Predictions of a model fitted to DFT for real and hypothetical materials:

With ML-r2SCAN+rVV10, we obtain for PbBrF (001) with a Si (111) overlayer (remark: this method failed a lab check) a W$_{sep}$ of 0.69 J/m^2. With ML-r2SCAN+rVV10, we obtain for tetragonal BaTiO$_3$ (110) with a HfS$_2$ (0001) overlayer, coincidence cell 2 (remark: this method failed a lab check) a W$_{sep}$ of 0.34 J/m^2.